ScCu2Ga on CdS(000-1)
functional: ML-r2SCAN with HSE06 band edges
remark: this method failed a lab check
n-type Schottky barrier height: 0.15 eV

Pd2Ga on Si(001), with segregated Zr
functional: ML-r2SCAN with HSE06 band edges
remark: this method failed a lab check
n-type Schottky barrier height: 0.53 eV

ZrGa2 contact on Ge(111)
functional: ML-r2SCAN with HSE06 band edges
remark: this method failed a lab check
n-type Schottky barrier height: 0.45 eV

HfW2 contact on InAlAs2(001)
functional: ML-r2SCAN with HSE06 band edges
remark: this method failed a lab check
n-type Schottky barrier height: 0.52 eV

Nb3Ir contact on Si(110), with interfacial Ag
functional: ML-r2SCAN with HSE06 band edges
remark: this method failed a lab check
n-type Schottky barrier height: 0.46 eV

MgAu contact on AlN(0001)
functional: ML-r2SCAN with HSE06 band edges
remark: this method failed a lab check
n-type Schottky barrier height: 2.44 eV

YRh5 contact on ZnSe(001)
functional: ML-r2SCAN with HSE06 band edges
remark: this method failed a lab check
n-type Schottky barrier height: 0.93 eV

LaIr5 contact on ZnO(10-10)
functional: ML-r2SCAN with HSE06 band edges
remark: this method failed a lab check
n-type Schottky barrier height: -0.17 eV

WB contact on 3C-SiC(100)
functional: ML-r2SCAN with HSE06 band edges
remark: this method failed a lab check
n-type Schottky barrier height: 0.65 eV

ZrIr2 contact on AlN(0001)
functional: ML-r2SCAN with HSE06 band edges
remark: this method failed a lab check
n-type Schottky barrier height: 3.06 eV

Mo3Si contact on AlN(0001)
functional: ML-r2SCAN with HSE06 band edges
remark: this method failed a lab check
n-type Schottky barrier height: 2.43 eV

PtAl2 contact on AlN(0001)
functional: ML-r2SCAN with HSE06 band edges
remark: this method failed a lab check
n-type Schottky barrier height: 2.85 eV